Estimated by a model fitted to DFT

estimated HSE06 predicts that a single Ta atom replacing B in the first coordination shell of one O atom in place of a host N atom in cubic BN (remark: shallow levels aren't counted) has a location of ε(-1/-2) above the valence band edge of 5.37 eV. surrogate HSE06 predicts that a complex of a silver atom occupying a gallium site and a hydrogen interstitial in wurtzite GaN [P63mc] (remark: shallow levels aren't counted) has a transition level above valence band (+1/0) of 0.28 eV. ML-predicted HSE06 gives a missing O atom beside a Sc atom occupying a La site in rhombohedral LaAlO3 (remark: shallow levels aren't counted) a transition level above valence band (+3/+2) of 0.02 eV. surrogate HSE predicts that B on Al's site next to interstitial vanadium (V, which isn't a vacancy) in θ-Al2O3 [C2/m] (remark: shallow levels aren't counted) has a (+1/0) defect level above the top of the valence band of 5.16 eV. estimated HSE06 predicts that Al at a Sc site paired with a Li atom occupying a Sc site in bixbyite Sc2O3 (remark: shallow levels aren't counted) has a ε(+1/0) above the valence band maximum of 0.72 eV. ML-predicted HSE06 gives C at a site normally held by F adjacent to Na occupying one Ca site in fluorite CaF2 (remark: shallow levels aren't counted) a transition level above valence band (+4/+2) of 3.88 eV. ML-estimated HSE06 gives B on Si's site next to Ca on Si's site in α-quartz SiO2 (remark: shallow levels aren't counted) a transition level above valence band (+2/+1) of 0.13 eV. ML-estimated HSE06 gives a single In atom replacing Mg immediately neighbouring the Ti_Mg substitutional defect in rock-salt MgO (remark: shallow levels aren't counted) a transition level above valence band (+1/0) of 5.95 eV. estimated HSE06 predicts that Al occupying one Ga site paired with the Fe interstitial at nearest-neighbour distance in zinc-blende GaP [F-43m] (remark: shallow levels aren't counted) has a transition level above valence band (+1/0) of 1.12 eV. surrogate HSE06 predicts that a nearest-neighbor pair of a nitrogen interstitial and aluminum in place of one gallium atom in InGaZnO4 [P2/m] (an ordered alloy) (remark: shallow levels aren't counted) has an energy of the 0/-1 transition above the valence band top of 2.3 eV. ML-HSE06 gives the Y-on-Hf substitution with an interstitial O atom as its nearest neighbour in Hf0.5Zr0.5O2 in hafnia's polar orthorhombic form, with Hf and Zr in alternate (001) planes (remark: shallow levels aren't counted) a ε(+2/+1) referenced to the valence band edge of 0.57 eV. surrogate HSE06 gives S on C's site next to interstitial Mn in cubic diamond (C) (remark: shallow levels aren't counted) a transition level above valence band (+4/+3) of 0.16 eV.